Machine-learning estimates for possibly hypothetical materials

With ML-r²SCAN+rVV10, we obtain for monoclinic MgSn₃F₃ (space group P2₁/m, #11) a bulk modulus K of 40.5 GPa.
Calculations on molybdenum(100)/ML MoSSe (Se side down) with ML-r²SCAN+rVV10 with HSE06 band edges (remark: this method failed a lab check) yield an n-SBH of 0.82 eV.
Calculations on La2PdAl2 (space group C2/m) with ML-DFT-r2SCAN yield a Drude plasma frequency of 2.48 eV.
With ML-DFT-r2SCAN, we obtain for trigonal CaFeIr₃Pt₂ (space group P3m1, #156) a heat of formation of -0.30 eV per atom.
Calculations on silicon-carbon glass (69 at.% Si and 31 at.% C, 2.618 g/cm3) with ML-r²SCAN+rVV10 (remark: a learned potential made the glass) yield an E_form of 0.23 eV per atom.
Calculations on the trigonal NaIr₈(0001) surface (space group P3̄m1, #164) with ML-DFT-r2SCAN yield an E_surf of 0.57 J/m2.
Calculations on the rhombohedral Zr₂Zn₃W(0001) surface (space group R3̄m, #166) with an ML model of the study of adsorption in HSE06 (starting from r²SCAN's structures) yield a HSE06 adsorption energy of CO of -2.34 eV.
With ML-r²SCAN+rVV10, we obtain for the orthorhombic YRhS₃(201) surface (space group Pnma, #62) an ionization potential of 5.36 eV.
Calculations on Hf-site vanadium in triclinic hafnium titanate (space group P1̄, #2) with ML-DFT-HSE06 (remark: further charges may be stable) yield an E(0/+) - E_VBM of 1.87 eV.
With ML-DFT-r2SCAN, we obtain for Th(CO3)2 (space group C2/c) a lattice contribution to the thermal conductivity at 300 K (directional average, single isotope per element, r2SCAN + BTE) of 2.47 W/(m·K).
With ML-r²SCAN+rVV10 with HSE06 band edges, we obtain for the orthorhombic scandium aluminate (100)/cubic barium stannate (100) heterojunction a valence-band offset (ScAlO₃ minus BaSnO₃) of -0.12 eV.
With ML-DFT-r2SCAN, we obtain for tetragonal YCdBi₂PdPt (space group I4̄2d, #122) an average linear thermal expansivity at T = 300 K of 12.3 10⁻⁶/K.